Surrogate-model predictions

a ZnAl₂O₄ (100)/Si (100) junction was studied in surrogate r2SCAN+rVV10, where its W_sep equals 2.63 J m-2.
a MnIr (110)/RbO (001) junction was studied in surrogate r2SCAN+rVV10 (remark: this method failed a lab check: work of separation), where its W_sep equals 0.42 J m-2.